| Crystal | Space group | Functional | Remark | Result |
|---|---|---|---|---|
| rhombohedral GeTe(11-20) contacted by Nb3Ge(110) | - | ML-r2SCAN+rVV10 with HSE06 band edges | this method failed a lab check | Schottky barrier Φn 0.57 eV |
| BaCoO2 (01-12) | #152 | ML-r2SCAN+U | - | E_surf 0.78 J/m2 |
| ZrSe2(0001)/CdZnTe2(100) [zincblende (110)] heterointerface, coincidence cell 2 | - | ML-r2SCAN+rVV10 with HSE06 band edges | - | valence-band offset (film minus the substrate) -0.47 eV |
| non-crystalline Si47C32H16O5 (density 1.943 g/cm³) | - | ML-DFT (r2SCAN) | a learned potential made the glass | ε(0) 8.1 |
| aluminum containing dissolved carbon at 500 kelvin | - | ML-DFT (r2SCAN) | - | segregation free energy at grain boundaries (ΔF_seg) -0.49 eV |
| In0.375Ga0.625As0.125P0.875–GaAs heterointerface, (001) orientation, at the in-plane lattice constant of GaAs | - | ML-HSE06+SOC | this method failed a lab check | valence-band offset (first layer minus the second layer) -0.36 eV |
| Mg15Sc3Al16Sn6Os7 | P1 | ML-DFT (r2SCAN) | - | shear modulus of elasticity 52 GPa |
| Zn0.25Mg0.75S/Si0.90625Sn0.09375 on Ge(001) | - | ML-HSE06+SOC | this method failed a lab check | valence-band offset (first layer minus the second layer) -2.08 eV |